Estimated by a model fitted to DFT

compound, space group, case, functional, remark, result
2H-MoS2, P63/mmc, Cu on Mo's site next to a vacancy of S, ML-hybrid DFT (HSE06), shallow levels aren't counted, transition level above valence band (0/-1) 0.3 eV
wurtzite ZnO, -, Ga_{Zn}-Sn_{Zn} pair, ML-estimated hybrid DFT (HSE06), -, binding energy (positive if they attract) (Ga_Zn(+1) + Sn_Zn(+1) + e⁻ → Ga_Zn–Sn_Zn(+1)) -0.05 eV
monoclinic HfO2, -, Sr_{Hf}-Be_{i} pair, ML-predicted hybrid DFT (HSE06), shallow levels aren't counted, transition level below conduction band (+2/0) 4.97 eV
wurtzite BeO, -, Sc_{Be}-C_{i} pair, ML-hybrid DFT (HSE06), shallow levels aren't counted, transition level above valence band (+1/0) 5.03 eV
Si-I, -, Cr_{Si}-Cu_{Si} pair, ML-hybrid DFT (HSE06), -, binding energy (positive if they attract) (between neutral defects) 1.58 eV
cubic diamond (C), -, Be_{C}-W_{C} pair, surrogate hybrid DFT (HSE06), -, binding energy (positive if they attract) (Be_C(-1) + W_C(+2) → Be_C–W_C(+1)) 4.56 eV
zinc-blende SiGe, F-43m, "Ag on Ge's site next to P on Si's site, an ordered alloy", surrogate hybrid DFT (HSE06), shallow levels aren't counted, transition level above valence band (+1/0) 0.05 eV
zinc-blende BN, F-43m, "interstitial calcium diffusion, charge state +2", surrogate DFT (r2SCAN), -, migration barrier 1.96 eV
zinc-blende AlAs, -, Ge_{Al}-N_{i} pair, estimated hybrid DFT (HSE06), shallow levels aren't counted, transition level above valence band (+1/0) 0.36 eV
rutile GeO2, -, Be_{Ge}-C_{O} pair, ML-hybrid DFT (HSE06), -, binding energy (positive if they attract) (Be_Ge(-2) + C_O(+4) → Be_Ge–C_O(+2)) 4.89 eV
C54 TiSi2, Fddd, interstitial oxygen diffusion, estimated DFT (r2SCAN), -, migration barrier 1.07 eV
garnet Y3Al5O12, Ia-3d, "vacancy-assisted diffusion of substitutional carbon on oxygen sites, charge state -2", ML-predicted DFT (r2SCAN), -, migration barrier 3.44 eV
2H-WS2, P63/mmc, Li on W's site next to interstitial Li, estimated hybrid DFT (HSE06), -, binding energy (positive if they attract) (Li_W(-3) + Li_i(+1) → Li_W–Li_i(-2)) 1.9 eV
Ga2O3, C2/m, "Cd migration by the vacancy mechanism, β-phase, on Ga's site, paired with a vacancy of Ga, charge -4", surrogate DFT (r2SCAN), -, migration barrier 1.98 eV
cubic InP, F-43m, Vac_{In}-Cr_{i} pair, estimated hybrid DFT (HSE06), shallow levels aren't counted, transition level above valence band (0/-1) 0.47 eV
hexagonal GaN, -, Sn_{Ga}-Li_{i} pair, estimated hybrid DFT (HSE06), -, binding energy (positive if they attract) (Fermi level at the conduction band's bottom) -0.13 eV
cubic In2O3, -, Be_{In}-Cu_{In} pair, surrogate hybrid DFT (HSE06), -, binding energy (positive if they attract) (between neutral defects) 0.86 eV
cubic Sc2O3, Ia-3, Be_{Sc}-N_{O} pair, estimated hybrid DFT (HSE06), -, binding energy (positive if they attract) (Be_Sc(-1) + N_O(+3) → Be_Sc–N_O(+2)) 3.08 eV
rock-salt TiC, Fm-3m, vacancy-assisted diffusion of substitutional tellurium on titanium sites, ML-estimated DFT (r2SCAN), -, migration barrier 5.27 eV
hexagonal La2O3, P-3m1, C on O's site next to interstitial F, ML-hybrid DFT (HSE06), -, binding energy (positive if they attract) (C_O(0) + F_i(-1) → C_O–F_i(-1)) 0.96 eV
zinc-blende GaSb, F-43m, Se on Sb's site next to a vacancy of Ga, surrogate hybrid DFT (HSE06), -, binding energy (positive if they attract) (Se_Sb(+1) + v_Ga(-1) → Se_Sb–v_Ga(0)) 0.74 eV
monoclinic ZrO2, -, Nb_{Zr}-Sn_{Zr} pair, surrogate hybrid DFT (HSE06), -, binding energy (positive if they attract) (Nb_Zr(-1) + Sn_Zr(-2) → Nb_Zr–Sn_Zr(-3)) -0.23 eV
θ-Al2O3, C2/m, "vacancy-assisted diffusion of substitutional arsenic on oxygen sites, charge state +1", ML-DFT (r2SCAN), -, migration barrier 3.33 eV
ordered crystalline InGaZnO4, P2/m, "interstitial platinum diffusion, charge state +1", ML-predicted hybrid DFT (HSE06), -, migration barrier 0.95 eV
rhombohedral LaAlO3, -, Cl_{O}-Sn_{Al} pair, ML-estimated hybrid DFT (HSE06), -, binding energy (positive if they attract) (Cl_O(+1) + Sn_Al(+1) → Cl_O–Sn_Al(+2)) -0.16 eV
β-Si3N4, -, C_{Si}-In_{Si} pair, ML-predicted hybrid DFT (HSE06), shallow levels aren't counted, transition level above valence band (-1/-3) 4.66 eV
fluorite CeO2, -, C_{Ce}-Ca_{Ce} pair, ML-estimated hybrid DFT (HSE06), shallow levels aren't counted, transition level above valence band (0/-1) 1.24 eV
zinc-blende ZnTe, F-43m, "vacancy-assisted diffusion of substitutional sulfur on tellurium sites, charge state -2", ML-predicted hybrid DFT (HSE06), -, migration barrier 2.2 eV
2H-WSe2, P63/mmc, Re_{W}-Re_{W} pair, ML-hybrid DFT (HSE06), -, binding energy (positive if they attract) (Re_W(+1) + Re_W(+1) → Re_W–Re_W(+2)) -0.48 eV
α-quartz SiO2, P3221, Be on Si's site next to Ga on Si's site, estimated hybrid DFT (HSE06), shallow levels aren't counted, transition level below conduction band (+1/0) 7.51 eV
MgO, Fm-3m, N on O's site next to interstitial Mn, estimated hybrid DFT (HSE06), -, binding energy (positive if they attract) (N_O(-1) + Mn_i(+1) → N_O–Mn_i(0)) 1.3 eV
zinc-blende GaP, F-43m, Se_{P}-Sn_{Ga} pair, estimated hybrid DFT (HSE06), shallow levels aren't counted, transition level below conduction band (+2/0) 0.32 eV